# Output of a DFT surrogate for possibly hypothetical materials

Nb3Au2/Cd2SeTe(110) stack / ML-r2SCAN / interface energy 0.72 J/m²
orthorhombic LiTa7NbSb2W (Cmme) / ML-r2SCAN / bulk modulus 131 GPa
amorphous Si14Ga5Se59Te22 / ML-r2SCAN+D3 (remark: a learned potential made the glass) / estimated gap without tail states 1.38 eV
Fe2GeSiAs2O12 (Cmm2) / ML-r2SCAN / shear modulus 140 GPa
monoclinic ZrFSe (C2/m) / ML-HSE06 / estimated band gap 0.37 eV
orthorhombic BiZn2ScN2O2 (Pmc21) / ML-r2SCAN / electronic permittivity 6.40
tetragonal rubidium calcium tungsten oxide Rb2CaWO6 (I4/m) / ML-GW (G₀W₀@r2SCAN) / estimated band gap 4.23 eV
Sb(01-12)–GeS monolayer interface / ML-r2SCAN+rVV10 with HSE06 band edges (remark: this method failed a lab check) / electron barrier 1.14 eV